Estimated by a model fitted to DFT

* polar orthorhombic HfO2, Be on Hf's site next to interstitial H: ML-estimated HSE06 pair binding energy at total charge -1 1.44 eV
* zinc-blende GaP, Mo(i), q = +1: surrogate r2SCAN activation energy for migration 1.21 eV